Machine-learning estimates, not calculations

[ML-estimated r²SCAN+rVV10] tantalum dioxide (100) with an yttrium diboride (11-20) overlayer: work of separation = 1.68 J/m²
[ML-estimated r²SCAN+rVV10] Pd3Sn(111) with a Pd2B(101) overlayer: work of separation = 3.04 J/m²
[ML-estimated r²SCAN+rVV10] trimolybdenum silicide (110) with a nickel monoaluminide (110) overlayer: work of separation = 4.31 J/m²
[ML-estimated r²SCAN+rVV10] tetrapalladium sulfide (100) with a PrPt2(110) overlayer: work of separation = 3.27 J/m²